Estimates from a network trained on simulations for possibly hypothetical materials (not calculations).

We ran ML-r2SCAN+rVV10 on triclinic TcAu7HgSb7F48 in P1 and found that its electron band mass is 6.5 m_e.
When Hf8Si12Se3S in I4/mmm is calculated with ML-r2SCAN+D4, the E_f is -0.86 eV/atom.
When Sb3Be deposited on ZrO2 is calculated with ML-DFT (r2SCAN) (remark: a learned potential made the glass), the unrelaxed W_sep is 1.53 J/m².
When F-43m GaP (100) covered by I222 Ag2BaSnSe4 (001) is calculated with ML-r2SCAN+rVV10 with HSE06 band edges, the VBM of Ag2BaSnSe4 relative to GaP is 0.90 eV.
We ran ML-DFT (r2SCAN) on monoclinic Ba3Sb2P4O16 in C2/c and found that its shear modulus of elasticity is 24.8 GPa.
When Fe2WO4 in P4122 is calculated with ML-r2SCAN+U and HSE06, the static dielectric constant is 15.4.
We ran ML-r2SCAN+rVV10 on Ag2CaPuF8 in P-1 and found that its electron band mass is 28 m_e.
We ran ML-DFT (r2SCAN) on Mg4Zn4Co2Te5S5 in P-3m1 and found that its E_f is -0.85 eV/atom.